Neural-network predictions for real and hypothetical materials:

We ran ML-r²SCAN with hybrid band edges on the a-Zn0.6Ho0.4O1.2–Si interface (remark: a learned potential made the glass; this method failed a lab check; 4f levels left out) and found that its conduction band lineup (insulator measured from the semiconductor) is 0.17 eV.

We ran ML-r²SCAN with hybrid band edges on the a-Zr0.7Ta0.3O2.15–4H-SiC interface (remark: a learned potential made the glass; this method failed a lab check) and found that its conduction band lineup (insulator measured from the semiconductor) is 0.31 eV.

We ran ML-r²SCAN with hybrid band edges on the a-Nb0.6P0.4O2.5–Si interface (remark: a learned potential made the glass; this method failed a lab check) and found that its conduction band lineup (insulator measured from the semiconductor) is 0.61 eV.

When the a-Pr0.7Si0.3O0.66N0.66–GaN interface is calculated with ML-r²SCAN with hybrid band edges (remark: a learned potential made the glass; this method failed a lab check; 4f levels left out), the conduction band lineup (insulator measured from the semiconductor) is 1.03 eV.

When the a-Ta0.6Ga0.4O2.1–GaN interface is calculated with ML-r²SCAN with hybrid band edges (remark: a learned potential made the glass; this method failed a lab check), the conduction band lineup (insulator measured from the semiconductor) is 1.57 eV.

We ran ML-r²SCAN with hybrid band edges on amorphous La2O3 on SiGe (remark: a learned potential made the glass; this method failed a lab check) and found that its conduction band lineup (insulator measured from the semiconductor) is 2.15 eV.

We ran ML-r²SCAN with hybrid band edges on the a-Zr0.8Ta0.2O2.1–InAs interface (remark: a learned potential made the glass; this method failed a lab check) and found that its conduction band lineup (insulator measured from the semiconductor) is 2.81 eV.

We ran ML-r²SCAN with hybrid band edges on the a-La0.9Sr0.1O1.45–single-layer MoSe2 interface (remark: a learned potential made the glass; this method failed a lab check) and found that its conduction band lineup (insulator measured from the semiconductor) is 3.36 eV.

When the a-Si0.8Pr0.2O1.9–Si interface is calculated with ML-r²SCAN with hybrid band edges (remark: a learned potential made the glass; this method failed a lab check; 4f levels left out), the conduction band lineup (insulator measured from the semiconductor) is 2.55 eV.

When amorphous Ge0.8Si0.2O2 on GaN is calculated with ML-r²SCAN with hybrid band edges (remark: a learned potential made the glass; this method failed a lab check), the conduction band lineup (insulator measured from the semiconductor) is 1.37 eV.

We ran ML-r²SCAN with hybrid band edges on the a-Y0.6Si0.4O1.7–single-layer MoTe2 interface (remark: a learned potential made the glass; this method failed a lab check) and found that its conduction band lineup (insulator measured from the semiconductor) is 2.48 eV.

We ran ML-r²SCAN with hybrid band edges on amorphous Al0.5Si0.5O1.07N0.46 on 4H-SiC (remark: a learned potential made the glass; this method failed a lab check) and found that its conduction band lineup (insulator measured from the semiconductor) is 1.54 eV.